None of the values below was calculated or measured; each is a machine-learned estimate of what the named method would yield. Some random noise has been added.

Evaluating the bulk-to-interface segregation energy for S at a site normally held by Si at the buried interface of Pd5B2-covered Si(111) (remark: an idealized interface) with ML-estimated r2SCAN gives -1.7 eV.
Using ML-estimated r2SCAN, we find that the bulk-to-interface segregation energy for one Pt atom in an interstitial position at the buried interface of Cu2As-covered Si(001) (remark: an idealized interface) is -0.85 eV.
For substitutional Mg sitting between the TiGa3 film and the Si(001) surface (remark: an idealized interface), ML-estimated r2SCAN gives the interfacial dopant segregation energy as -2.6 eV.
ML-estimated r2SCAN puts the segregation energy (energy change on moving the dopant from inside the semiconductor to its most stable interface site) for a single Cr interstitial at an interface site in the Ir2Si (Co2Si type)/SiGe(110) stack (remark: an idealized interface) at -2.9 eV.
In ML-estimated r2SCAN, the interface segregation energy (lowest-energy interface site minus semiconductor bulk site) associated with a single Au interstitial at the ZrSi2/Si(110) interface (remark: an idealized interface) is about -2.8 eV.
We consider an extra Au atom between lattice sites located at the Si(001)/Hf3Ge2 boundary (remark: an idealized interface), for which the ML-estimated r2SCAN bulk-to-interface segregation energy is about -2.63 eV.
[ML-estimated r2SCAN] The segregation energy per dopant atom for one B atom in place of a host Si atom located at the Si(111)/YB2 (relaxed from COD 1510853) boundary (remark: an idealized interface) is about -0.20 eV.
Q: What is the ML-estimated r2SCAN interfacial dopant segregation energy for an interstitial F atom at the junction of amorphous Ta0.7Ga0.3O2.2 and Si(001) (remark: an idealized interface; a learned potential made the glass)? A: -0.9 eV.
For the Pd interstitial at the interface that Ge(001) forms with ScPd2Ga (relaxed from COD 1523491) (remark: an idealized interface), we find the ML-estimated r2SCAN segregation energy (best interface site versus semiconductor bulk, negative values favour pile-up) to be -2.4 eV.
If you need the segregation energy (dopant energy at the best interface site minus that inside the semiconductor) for interstitial Au at the W2B (relaxed from COD 1511333)/Ge(110) interface (remark: an idealized interface), ML-estimated r2SCAN gives -2.7 eV.
With ML-estimated r2SCAN, the segregation energy for In at a site normally held by Si sitting between the Os film and the SiGe(001) surface (remark: an idealized interface) is about -1.1 eV.
